# Machine-learning estimates for possibly hypothetical materials

[ML-DFT (r2SCAN)] HfVAlC (P-3m1): Poisson ratio (ν) = 0.19
[ML-DFT (r2SCAN)] BaNaGaF₆ (P3m1): Poisson ratio (ν) = 0.31
[ML-DFT (r2SCAN)] Ca₄Rh₇Zn₆ (Im-3m): Poisson ratio (ν) = 0.32
[ML-DFT (r2SCAN)] ScAg₃S₃ (R-3): Poisson ratio (ν) = 0.37
[ML-DFT (r2SCAN)] IrCu₃Zn₄ (P-1): Poisson ratio (ν) = 0.35
[ML-DFT (r2SCAN)] CaMg7Si8O24 (P1): Poisson ratio (ν) = 0.25
[ML-r2SCAN+U] Bi2NiPd3O8 (P-1): Poisson ratio (ν) = 0.28
[ML-DFT (r2SCAN)] PuPO4 (P21/c): Poisson ratio (ν) = 0.30